Properties predicted by machine learning

At the ML-r2SCAN with hybrid band edges level, Nd2Zr2O7/WSe2 monolayer (remark: a learned potential made the glass; this method failed a lab check; 4f levels left out) shows a conduction band discontinuity (Nd2Zr2O7 relative to WSe2) of 2.4 eV.
At the ML-r2SCAN with hybrid band edges level, amorphous Ta0.6Si0.4O1.67N0.42 on monolayer MoS2 (remark: a learned potential made the glass; this method failed a lab check) shows a conduction band discontinuity (Ta0.6Si0.4O1.67N0.42 relative to MoS2) of 1.1 eV.
At the ML-r2SCAN with hybrid band edges level, amorphous Pr2Si2O7 on 4H-SiC (remark: a learned potential made the glass; this method failed a lab check; 4f levels left out) shows a conduction band discontinuity (Pr2Si2O7 relative to 4H-SiC) of 1.6 eV.
According to ML-r2SCAN with hybrid band edges, Tb0.6Sn0.4O1.7/WS2 monolayer (remark: a learned potential made the glass; this method failed a lab check; 4f levels left out) has a conduction band discontinuity (Tb0.6Sn0.4O1.7 relative to WS2) of 1.1 eV.
At the ML-r2SCAN with hybrid band edges level, Ga0.8Nb0.2O1.7/Ga2AsP (remark: a learned potential made the glass; this method failed a lab check) shows a conduction band discontinuity (Ga0.8Nb0.2O1.7 relative to Ga2AsP) of 0.3 eV.
According to ML-r2SCAN with hybrid band edges, Hf0.6La0.4O1.8/SiGe (remark: a learned potential made the glass; this method failed a lab check) has a conduction band discontinuity (Hf0.6La0.4O1.8 relative to SiGe) of 2.2 eV.
At the ML-r2SCAN with hybrid band edges level, Ca0.8Al0.2O1.1/Si3Ge (remark: a learned potential made the glass; this method failed a lab check) shows a conduction band discontinuity (Ca0.8Al0.2O1.1 relative to Si3Ge) of 1.7 eV.
At the ML-r2SCAN with hybrid band edges level, Ba0.7Nb0.3O1.45/GaN (remark: a learned potential made the glass; this method failed a lab check) shows a conduction band discontinuity (Ba0.7Nb0.3O1.45 relative to GaN) of 1.5 eV.
According to ML-r2SCAN with hybrid band edges, Y0.6Si0.4O1.7/GaN (remark: a learned potential made the glass; this method failed a lab check) has a conduction band discontinuity (Y0.6Si0.4O1.7 relative to GaN) of 2.5 eV.
At the ML-r2SCAN with hybrid band edges level, Nd0.6Hf0.4O1.7/GaN (remark: a learned potential made the glass; this method failed a lab check; 4f levels left out) shows a conduction band discontinuity (Nd0.6Hf0.4O1.7 relative to GaN) of 1.7 eV.
According to ML-r2SCAN with hybrid band edges, Zn2Y2O5/WSe2 monolayer (remark: a learned potential made the glass; this method failed a lab check) has a conduction band discontinuity (Zn2Y2O5 relative to WSe2) of 1.4 eV.
At the ML-r2SCAN with hybrid band edges level, Y2Zr2O7/GaN (remark: a learned potential made the glass; this method failed a lab check) shows a conduction band discontinuity (Y2Zr2O7 relative to GaN) of 1.5 eV.
At the ML-r2SCAN with hybrid band edges level, Ho0.6Cd0.4O1.3/4H-SiC (remark: a learned potential made the glass; this method failed a lab check; 4f levels left out) shows a conduction band discontinuity (Ho0.6Cd0.4O1.3 relative to 4H-SiC) of -1.3 eV.
According to ML-r2SCAN with hybrid band edges, La0.8Si0.2O1.6/InP (remark: a learned potential made the glass; this method failed a lab check) has a conduction band discontinuity (La0.8Si0.2O1.6 relative to InP) of 2.9 eV.
At the ML-r2SCAN with hybrid band edges level, Al0.5Ga0.5O1.09N0.27/GaN (remark: a learned potential made the glass; this method failed a lab check) shows a conduction band discontinuity (Al0.5Ga0.5O1.09N0.27 relative to GaN) of 1.1 eV.
According to ML-r2SCAN with hybrid band edges, Al0.7Pr0.3O1.5/4H-SiC (remark: a learned potential made the glass; this method failed a lab check; 4f levels left out) has a conduction band discontinuity (Al0.7Pr0.3O1.5 relative to 4H-SiC) of 0.9 eV.
According to ML-r2SCAN with hybrid band edges, amorphous Sr0.8Hf0.2O1.2 on Si (remark: a learned potential made the glass; this method failed a lab check) has a conduction band discontinuity (Sr0.8Hf0.2O1.2 relative to Si) of 1.1 eV.
According to ML-r2SCAN with hybrid band edges, Si0.7Nd0.3O1.13N0.48/GaN (remark: a learned potential made the glass; this method failed a lab check; 4f levels left out) has a conduction band discontinuity (Si0.7Nd0.3O1.13N0.48 relative to GaN) of 2.5 eV.
According to ML-r2SCAN with hybrid band edges, Nb2Ti2O9/Si (remark: a learned potential made the glass; this method failed a lab check) has a conduction band discontinuity (Nb2Ti2O9 relative to Si) of 0.2 eV.
At the ML-r2SCAN with hybrid band edges level, Sc0.9Si0.1O1.55/InGaAs2 (remark: a learned potential made the glass; this method failed a lab check) shows a conduction band discontinuity (Sc0.9Si0.1O1.55 relative to InGaAs2) of 3.0 eV.
At the ML-r2SCAN with hybrid band edges level, Si0.8Ga0.2O1.63N0.18/MoS2 monolayer (remark: a learned potential made the glass; this method failed a lab check) shows a conduction band discontinuity (Si0.8Ga0.2O1.63N0.18 relative to MoS2) of 2.2 eV.
At the ML-r2SCAN with hybrid band edges level, Pr0.5Si0.5O1.07N0.46/Si (remark: a learned potential made the glass; this method failed a lab check; 4f levels left out) shows a conduction band discontinuity (Pr0.5Si0.5O1.07N0.46 relative to Si) of 1.8 eV.
According to ML-r2SCAN with hybrid band edges, Al0.8Si0.2O1.6/WS2 monolayer (remark: a learned potential made the glass; this method failed a lab check) has a conduction band discontinuity (Al0.8Si0.2O1.6 relative to WS2) of 1.9 eV.
According to ML-r2SCAN with hybrid band edges, DyInO3/InGaAs2 (remark: a learned potential made the glass; this method failed a lab check; 4f levels left out) has a conduction band discontinuity (DyInO3 relative to InGaAs2) of 0.8 eV.